Rough figures, taken from calculations and perturbed at random

baddeleyite-type hafnium dioxide, F_O–Y_Hf pair by approximate hybrid DFT (HSE06) (remark: at or just beyond a band edge in HSE06) -> E(2-/1-) - E_VBM 5.79 eV
gallium(III) nitride, Cd_Ga–P_N pair by approximate hybrid DFT (HSE06) (remark: Cd_Ga–P_N(+4) can rearrange into a lower defect; Cd_Ga–P_N(+4) may not be converged; Cd_Ga–P_N can rearrange into a lower defect) -> E(0/4+) - E_VBM 0.38 eV